Calculated results with some random noise added

3C-silicon carbide, silicon-vacancy-assisted migration of silicon-site tellurium, charge state +1, unpaired electrons: 1 | approximate HSE | 3D migration barrier: 6.72 eV
monoclinic hafnium oxide, F_i migration, charge state -1 | approximate r²SCAN | migration barrier within the (1 0 0) plane: 1.15 eV